ML estimates for real and hypothetical materials.

## Ir2 La1 Mg4 (space group P4₂/mnm), (001) face
ML-DFT (LDA) results
surface energy: 1.16 J/m2

## Mo3 N1 O11 (space group P2₁2₁2₁), (011) face
ML-DFT-r2SCAN results
surface energy: 0.37 J/m2

## Mg3WP4 (space group P1), (11-1) surface
ML-DFT-r2SCAN results
surface energy: 0.70 J/m2

## Fe7RhO12 (space group C2/c), (11-1) surface
ML-DFT-r2SCAN results
surface energy: 1.33 J/m2

## Cu2 Mn2 O9 Pb3 (space group P1), (011̄) face
ML-DFT-r2SCAN results
surface energy: 0.66 J/m2

## Fe4 Ge3 Ir1 La2 (space group P4mm), (110) face
ML-DFT-r2SCAN results
surface energy: 1.37 J/m2

## O10 S2 Sc2 Te1 (space group P2₁/c), (110) face
ML-DFT-r2SCAN results
surface energy: 0.52 J/m2

## Hg1 S4 Sn1 Zn1 (space group I4̄), (102) face
ML-DFT-r2SCAN results
surface energy: 0.44 J/m2

## In2 Mg1 S4 (space group C2/m), (001) face
ML-r2SCAN+rVV10 results
surface energy: 0.35 J/m2

## O4 Sn1 Th1 (space group I4₁/a), (103) face
ML-DFT-r2SCAN results
surface energy: 1.25 J/m2

## C1 Ge1 Mo1 Sc2 (space group Cmcm), (010) face
ML-DFT-r2SCAN results
surface energy: 1.72 J/m2

## KNdP₄O₁₂ (potassium neodymium tetraphosphate) (space group P2₁), (201̄) face
ML-DFT-r2SCAN results
surface energy: 0.65 J/m2